| Formula | Space group | System | Functional | Remark | Result |
|---|---|---|---|---|---|
| amorphous Si0.7Mg0.3O1.53N0.11 | - | - | an ML model of a learned potential | - | density ρ 2.48 g/cc |
| amorphous As63Sn19W18 oxide | - | - | ML-DFT-r2SCAN | a learned potential made the glass | total dielectric constant (electronic + ionic) 9.8 |
| YCuSnS3 | Cmcm | As on Sn's site | an ML model of the study of a defect (r2SCAN, against HSE06's band edges, with one trapped carrier's self-interaction removed) | further charges may be stable | defect formation energy (DFE) with EF at the center of the band gap, under defect-favoring growth conditions 1.17 eV |
| amorphous SiO2–Al2O3–Y2O3–La2O3 (54 mol% SiO2, 24.8 mol% Al2O3, 13.1 mol% Y2O3, 8 mol% La2O3) | - | - | an ML model of a learned potential | - | density ρ 3.54 g/cc |
| CuGa2O4 | #227 | neutral point defect V_O, O-rich | ML-DFT-r2SCAN | - | defect formation energy 3.41 eV |
| F-43m ZnTe(110) on F-43m GaAs(100), fit 2 | - | - | ML-r2SCAN+rVV10 with HSE06 band edges | - | barrier height for holes going from the film to the substrate -0.15 eV |
| Ti8Zn3Ga3AgPd8 | #12 | - | ML-DFT-r2SCAN | - | incompressibility 147 GPa |
| BiCrF6 | #148 | - | ML-PBEsol+U | - | static dielectric constant κ 10.1 |
| AgCu8Al27As18Se18 | #115 | (001) facet | ML-DFT-r2SCAN | - | ionization potential 5.27 eV |
| RbMgF3 | #194 | point defect Cr_Mg | ML-r2SCAN with HSE06 band edges | further charges may be stable | (+/0) level relative to the valence band maximum 5.14 eV |
| Sb(01-12)/1L-GaSe junction | - | - | ML-r2SCAN+rVV10 with HSE06 band edges | this method failed a lab check | n-SBH 0.86 eV |
| U2CrF6 | #12 | (110) facet, from the bulk band edges | ML-r2SCAN+rVV10 | - | ionization potential 3.54 eV |
| TmAl2Ge2 | #164 | - | ML-DFT-r2SCAN | - | modulus of rigidity (G) 40.4 GPa |
| Na(110) on Al2O3(11−20) (corundum structure) | - | - | ML-r2SCAN+rVV10 | this method failed a lab check | work of interfacial separation per unit area 0.78 J/m2 |
| Y2GeS | P-4m2 | - | ML-r2SCAN+rVV10 | - | incompressibility 79 GPa |
| cubic Na(110) deposited on cubic LiZn(111) | - | - | ML-r2SCAN+rVV10 | this method failed a lab check | interface separation energy 0.67 J/m2 |